Estimated by a model fitted to DFT

Formula  Theory  Remark  Work of separation (WoS) [J/m²]
I4/mmm La2O2Te(102) on R-3m RbHoS2(10-11)  estimated r2SCAN+rVV10  -  0.76
TiGa₃(112) (I4/mmm) covered by Ag(110) (Fm3̄m)  estimated r2SCAN+rVV10  -  1.87
LaRh₂(100) (Fd3̄m) covered by ThSe(100) (Fm3̄m)  estimated r2SCAN+rVV10  -  2.66
CuAl₂(101) (I4/mcm) covered by Ni(100) (Fm3̄m)  estimated r2SCAN+rVV10  -  4.26
P4mm BaTiO3(100) on Pca21 CoAsS(010)  estimated r2SCAN+rVV10  -  0.75
F-43m ZnTe(110) on I4/mmm Ba2ZrO4(001)  estimated r2SCAN+rVV10  -  0.41
SrTiO₃(100) (Pm3̄m) covered by CaF₂(111) (Fm3̄m)  estimated r2SCAN+rVV10  -  0.62
AlInAs₂(100) (P4̄m2) [zincblende (110)] covered by HfO₂(111) (P2₁/c)  estimated r2SCAN+rVV10  -  1.24
P3121 AlPO4(0001) on R-3c AlF3(10-11)  estimated r2SCAN+rVV10  -  1.88
Cs₂GeF₆(110) (Fm3̄m) covered by AlSb(110) (F4̄3m)  estimated r2SCAN+rVV10  -  0.46
Cu₂S(100) (P4₃2₁2) covered by Ti₂AlC(0001) (P6₃/mmc)  estimated r2SCAN+rVV10  this method failed a lab check: work of separation  2.91
P4/mmm TiAl(110) on R-3m CaCN2(01-12)  estimated r2SCAN+rVV10  this method failed a lab check: work of separation  0.76
Pmmn Cu3Sn(100) on I4/mmm Ba2ZnN2(110)  estimated r2SCAN+rVV10  this method failed a lab check: work of separation  1.04
ThSe(100) (Fm3̄m) covered by Nb₃Sn(100) (Pm3̄n)  estimated r2SCAN+rVV10  -  2.06
La₂O₂Se(0001) (P3̄m1) covered by Pt(111) (Fm3̄m)  estimated r2SCAN+rVV10  this method failed a lab check: work of separation  1.44
Fddd TiSi2(010) on P63/mmc Hf(0001)  estimated r2SCAN+rVV10  -  3.83